# Output of a DFT surrogate for known or invented materials (not first-principles results)

When Zr₂Ni (#140) is calculated with ML-r2SCAN, the optical reflectivity R at 450 nm is 56 %. When Ti₂Pd₉Sn (#204) is calculated with ML-r2SCAN, the optical reflectivity R at 450 nm is 63 %. When SrTb₃Mg₃Ag₅ (#73) is calculated with ML-r2SCAN, the optical reflectivity R at 450 nm is 54 %. We ran ML-r2SCAN on Ir5PtAl6 (Cmmm) and found that its optical reflectivity R at 450 nm is 40 %. When Y₂MgAl₇PdRu₅ (#109) is calculated with ML-r2SCAN, the optical reflectivity R at 450 nm is 44 %. We ran ML-r2SCAN on YRe5Ga2 (Immm) and found that its optical reflectivity R at 450 nm is 53 %. When Pd₄TlAs₃ (#44) is calculated with ML-r2SCAN, the optical reflectivity R at 450 nm is 52 %. When MgNb₄GaIr₂ (#65) is calculated with ML-r2SCAN, the optical reflectivity R at 450 nm is 55 %.